Compound & Theory & Energy per unit area to separate the interface into unrelaxed slabs [J/m^2] \\
\hline
1L molybdenum disulfide supported on vanadium disulfide & ML-r2SCAN+rVV10 & 0.3 \\
1L hafnium diselenide supported on titanium diselenide & ML-r2SCAN+rVV10 & 0.3 \\
monolayer PtS2 on Ti2CCl2 & ML-r2SCAN+rVV10 & 0.2 \\
1L platinum ditelluride supported on osmium(10$\bar{1}$0) & ML-r2SCAN+rVV10 & 2.3 \\
1L antimonene supported on ruthenium(10$\bar{1}$1) & ML-r2SCAN+rVV10 & 2.8 \\
1L bismuth oxychloride supported on dicalcium nitride & ML-r2SCAN+rVV10 & 2.1 \\
monolayer arsenene on Ca2N & ML-r2SCAN+rVV10 & 1.7 \\
1L zirconium disulfide supported on Ta$_2$Se & ML-r2SCAN+rVV10 & 0.4 \\
1L antimony telluride supported on bismuth(01$\bar{1}$2) & ML-r2SCAN+rVV10 & 0.4 \\
1L hafnium diselenide supported on chromium(110) & ML-r2SCAN+rVV10 & 1.9 \\
1L zirconium nitride chloride supported on PdBi$_2$ & ML-r2SCAN+rVV10 & 0.3 \\
1L bismuth selenide supported on niobium carbide (100) & ML-r2SCAN+rVV10 & 0.7 \\
monolayer SnS2 on Fe(110) & ML-r2SCAN+rVV10 & 5.8 \\
1L germanium selenide supported on hafnium nitride (100) & ML-r2SCAN+rVV10 & 1.7 \\
1L platinum disulfide supported on zirconium silicon sulfide & ML-r2SCAN+rVV10 & 0.3 \\
monolayer ZrSe3 on TiTe2 & ML-r2SCAN+rVV10 & 0.3 \\
monolayer SnS on Ta(100) & ML-r2SCAN+rVV10 & 5.0 \\
1L tin diselenide supported on vanadium disulfide & ML-r2SCAN+rVV10 & 0.3 \\
1L zirconium nitride chloride supported on indium(001) & ML-r2SCAN+rVV10 & 0.3 \\
1L WSi$_2$N$_4$ supported on titanium diselenide & ML-r2SCAN+rVV10 & 0.3 \\
monolayer SnS on Rh(110) & ML-r2SCAN+rVV10 & 3.7 \\
1L titanium trisulfide supported on iron(110) & ML-r2SCAN+rVV10 & 3.7 \\
1L bismuth telluride supported on titanium diselenide & ML-r2SCAN+rVV10 & 0.3 \\
1L germanium monosulfide supported on lead(100) & ML-r2SCAN+rVV10 & 0.4 \\